Approximate values from a learned model (not calculations):

tetragonal YIr$_3$P (001) in I4mm; ML-r2SCAN; surface energy 1.83 J m⁻²
monoclinic Li$_3$Zn$_4$NbPo$_8$ (110) in P2; ML-r2SCAN; surface energy 0.20 J m⁻²